Estimates, from a fitted model

For each compound: ML-estimated volume per atom V₀ [Å³]; ML-estimated Debye temperature [kelvin]
Ho5Zr2Sb is 27.7 210
Eu5SiI6O4 is 28.5 170
Zn2Pt5 is 14.69 269
CsZnFeF1.2Cl4.8 is 26.0 180
monoclinic Zn2SnSe2S2 [No. 11] is 24.1 239
B0.39Ca0.61C18Cl10F5 is 17.33 184
Li3SnHF8 is 10.48 394
Na2Mg2Ge6O15 is 12.14 469
Mg5B3IO9 is 12.25 528
SrF3Pb is 18.01 237
H4Pb3C6N6S8 is 17.18 195
CeGa8Mg3 is 19.44 296
Ca3RuO4 is 12.86 491
Sr2Cu2Si3H4O12 is 11.32 452
YP4Mn3 is 14.64 509
Ba7Pd3 is 41.5 118
K1.84SrNa0.16Ta2O7 is 14.32 424
AgZn2AlO4 is 12.24 353
cubic Ag0.99Pd0.01 [No. 225] is 16.98 227
NaScB4Pb2O10 is 12.11 372
Be2Se7Cl6 is 27.2 148
Li7Ag36S22 is 19.04 179
RbGa3Te2O6F6 is 14.49 300
NaCuH5C2P2O6 is 10.31 387
Ho2ZnO4 is 13.98 386
La6Si17Pd6 is 18.37 385